ML-r²SCAN+U+rVV10 predicts that LiCu₂AlO₆ in C2/m, #12 has a B_0 of 78 GPa.

ML-r²SCAN gives BaTbMg₂Ge₂Rh₄ in Pnma, #62 a B_0 of 84 GPa.

ML-r²SCAN+U predicts that Li4Mn3Ni2F18 in P-1 has a B_0 of 57 GPa.

ML-r²SCAN predicts that Ta5Al3Co6Mo4As2 in Cm has a B_0 of 224 GPa.

ML-r²SCAN gives Pd₃Te₂Se₂ in P3̄1m, #162 a B_0 of 65 GPa.

ML-r²SCAN+U predicts that AgNiVO4 in P4122 has a B_0 of 147 GPa.

ML-r²SCAN predicts that GdAl₃₅N₃₆ in P3m1, #156 has a B_0 of 205 GPa.

ML-r²SCAN+rVV10 gives C2H6O in Pc a B_0 of 11.1 GPa.